Estimates for ideal, clean interfaces

Formula & Theory & Remark & Work of separation [J/m²] \\
\hline
P63/mmc Ru(0001) on F-43m ScAuSn(100) & ML-estimated r²SCAN+rVV10 & this method failed a lab check: work of separation & 3.07 \\
fcc Co(111) on top of Be(0001) & ML-estimated r²SCAN+rVV10 & - & 4.54 \\
VNi3(112) on top of Si3Ge(112) [diamond structure (110)] & ML-estimated r²SCAN+rVV10 & this method failed a lab check: work of separation & 3.75 \\
Fd-3m YIr2(110) on Pm-3m SrMg(110) & ML-estimated r²SCAN+rVV10 & - & 2.91 \\
P63/mcm Ta5N6(10-10) on I-42m NiSi3P4(100) & ML-estimated r²SCAN+rVV10 & this method failed a lab check: work of separation & 2.55 \\
P-6m2 LiPd(10-10) on Pmmn Cu3Al(100) & ML-estimated r²SCAN+rVV10 & - & 3.33 \\
Co2AlSi2(0001) on top of SrZnO2(001) & ML-estimated r²SCAN+rVV10 & this method failed a lab check: work of separation & 1.77 \\
CoSn(10-10) on top of Ag(110) & ML-estimated r²SCAN+rVV10 & - & 2.55 \\
HoTe(100) on top of Ag3AsS3(11-20) & ML-estimated r²SCAN+rVV10 & this method failed a lab check: work of separation & 1.06 \\
TiSe2(0001) on top of Al(111) & ML-estimated r²SCAN+rVV10 & - & 0.79 \\
C2/m CoGe(100) on R32 Ni3Se2(10-11) & ML-estimated r²SCAN+rVV10 & - & 1.53 \\
RuS2(100) on top of CoAsS(100) & ML-estimated r²SCAN+rVV10 & - & 2 \\
VTc(111) on top of PdAs2(111) & ML-estimated r²SCAN+rVV10 & - & 4.2 \\
ZrRu(111) on top of MgAu(100) & ML-estimated r²SCAN+rVV10 & - & 3.14 \\
Ta5B6(010) on top of NbRu(101) & ML-estimated r²SCAN+rVV10 & - & 6.02 \\
LiRhO2(0001) on top of Zr2N2S(0001) & ML-estimated r²SCAN+rVV10 & - & 0.8 \\